formula; symmetry; case; method; remark; result
cubic ZnS (110) on an orthorhombic Zn2SnO4 (001) [spinel (100)] substrate; -; -; ML-r²SCAN+rVV10 with HSE06 band edges; -; valence offset (film less substrate) 1.02 eV
Tl2CaMnF6; No. 123; -; ML-DFT (r2SCAN); -; electron effective mass 0.53 m_e
CrP; I41md; (110) surface; an ML model of the study of adsorption in HSE06 (starting from r²SCAN's structures); -; adsorption energy of H by HSE06 -0.34 eV
Ga2(HPO3)F2; No. 62; -; ML-r²SCAN+U and HSE06; -; electronic permittivity 2.81
MgAu4Al3; No. 146; (0001) face; ML-DFT (r2SCAN); -; surface energy 0.90 J/m2
ruthenium in iridium at 800 K; -; -; ML-DFT (r2SCAN); -; free energy of segregation to grain boundaries -0.07 eV
fcc Au (100)/orthorhombic Bi2GeO5 (100) contact; -; -; ML-r²SCAN+rVV10 with HSE06 band edges; this method failed a lab check; electron barrier 0.64 eV
Ba2RaCa2Ge2N6; C2/c; (11-1) surface; ML-DFT (r2SCAN); -; ionization potential 2.19 eV
La2AlN3; No. 15; -; ML-HSE06+D3; -; formation energy -1.52 eV/atom
SrGe2O5; No. 64; (001) face; ML-RPBE; -; adsorption energy of N by RPBE 3.36 eV
ZnCa2V2O8; No. 148; -; ML-DFT (r2SCAN); -; electronic permittivity 4.02
Li3USn2Te6; No. 12; -; ML-r²SCAN+rVV10; -; shear modulus 18.2 GPa
CeCuTeS; P21/c; S vacancy, in the growth that favours it most; ML-r²SCAN with HSE06 band edges; further charges may be stable; formation energy with Fermi level in mid gap 2.31 eV
Ni3Sb/AlGaN2 (000-1) metal-semiconductor junction; -; -; ML-DFT (r2SCAN); -; interface energy 1.89 J/m²
CaLaGa2Si2Au8; No. 65; (001) face; ML-DFT (r2SCAN); -; surface energy 0.89 J/m2
Zn3V2O8; No. 14; (10-1) face, from the bulk band edges; ML-DFT (r2SCAN); -; ionization potential 7.81 eV
YSi4C4; R-3m; -; ML-DFT (r2SCAN); -; formation energy -0.27 eV/atom
amorphous Hf54Zr20Fe17Si9 oxynitride with 23% N; -; -; ML-r²SCAN+rVV10; a learned potential made the glass; Young's modulus 141 GPa
BaAg2GeSe2S2; No. 5; for T = 300 K; ML-r²SCAN+rVV10; -; isotopically pure lattice thermal conductivity 0.72 W/(m K)
Cs3Sm2CrCd3Te9; No. 70; -; ML-r²SCAN+rVV10; -; formation energy -1.07 eV/atom
In0.1875Al0.1875Ga0.625Sb/AlSb0.625As0.375 heterostructure, coherently strained to (001)-oriented InAs; -; -; ML-HSE06 + spin-orbit coupling; this method failed a lab check; hole barrier from the first layer into the second 0.59 eV
CoSc2O4; Fd-3m; -; ML-r²SCAN+U; -; bulk modulus 166 GPa
a-YN deposited on SiGe; -; -; ML-r²SCAN with hybrid band edges; "a learned potential made the glass; this method failed a lab check"; electron barrier 0.42 eV
orthorhombic GdAlO3 (001) on an orthorhombic GeS (001) substrate; -; -; ML-r²SCAN+rVV10 with HSE06 band edges; 4f levels left out; valence offset (film less substrate) -2.59 eV